Neither calculated nor measured, every value below is a machine-learned model's estimate of what the named method would find. Some random noise has been added.

The value we adopt for the surrogate HSE06 binding energy (isolated defects minus complex) for neutral defects of a substitutional P impurity at the O site adjacent to a substitutional Mn impurity at the Sn site in rutile stannic oxide is 2.11 eV.
As for interstitial vanadium at an interface site in the CoSi<sub>2</sub>/Si (111) stack (remark: an idealized interface), the interface segregation energy with surrogate r2SCAN comes out at -2.7 eV.
Using surrogate HSE06, we find that the association energy for neutral defects (energy released on pairing) for a Ba<sub>Si</sub>-Pt<sub>i</sub> pair in silicon-I is 2.75 eV.
The short answer is that the surrogate HSE06 pair binding energy (isolated defects minus complex) for neutral defects for a N substitutional paired with a Be substitutional in diamond-cubic Ge is 1.37 eV.
We report the surrogate HSE06 incremental binding energy (separate cluster and interstitial minus the combined complex, all neutral) for the defect in diamond cubic Si made by adding the aluminum interstitial to a complex of one vacancy and two As on adjoining lattice sites as 5.1 eV.
Surrogate HSE06 association energy (energy cost of separating the pair) for neutral defects for B on Al's site next to Sn on Al's site in wurtzite AlN (P63mc): 0.9 eV.
The value we adopt for the surrogate HSE06 binding energy (positive if they attract) (between neutral defects) of a complex of a nitrogen interstitial and substitutional gold on the boron site in cubic BAs (F4̄3m, cubic) is about 0.9 eV.
